Estimates from a network trained on simulations for real and hypothetical materials

| formula | space group | case | theory | formation energy [eV] |
|---|---|---|---|---|
| TaPd2Te3 | P21/m, no. 11 | neutral vacant palladium site (Va_Pd), Pd-rich conditions | ML-r²SCAN+rVV10 | 1.30 |
| NdCo3Ga2 | Cmmm, no. 65 | neutral vacant neodymium site (Va_Nd), Nd-rich conditions | ML-DFT (r2SCAN) | 3.21 |